SrLu15In15SiO48 [P1] / ML-HSE06 / heat of formation: -2.63 eV/atom
strontium stannate/BaTi0.25Ge0.75O3 heterojunction, coherently strained to (001)-oriented La0.5Bi0.5ScO3 / an ML model of a dielectric-dependent hybrid with spin–orbit coupling (remark: this method failed a lab check) / conduction band lineup (BaTi0.25Ge0.75O3 measured from SrSnO3): -0.60 eV
cobalt manganese antimonide Co2MnSb3 [P-1] / ML-r2SCAN / incompressibility: 85 GPa
Fd-3m MgSc2S4(110) on R-3m SmSI(0001) / ML-r2SCAN+rVV10 with HSE06 band edges (remark: 4f levels left out) / valence band lineup (MgSc2S4 measured from SmSI): 0.12 eV
NaAg3S2 [Fd-3m] / ML-r2SCAN / effective hole mass: 1.33 m0
Al0.9Zr0.1N1.03 on top of 4H-SiC / ML-r2SCAN with hybrid band edges (remark: a learned potential made the glass; this method failed a lab check) / conduction band offset (Al0.9Zr0.1N1.03 relative to 4H-SiC): 0.15 eV
Zr-Os compound ZrOs3 [Fm-3m], (211)-oriented surface / ML-RPBE / RPBE-calculated oxygen adsorption energy ΔE_O*: -1.21 eV
rhodium dioxide/germanium (001) / ML-r2SCAN with HSE06 band edges (remark: this method failed a lab check) / electron Schottky barrier: 0.58 eV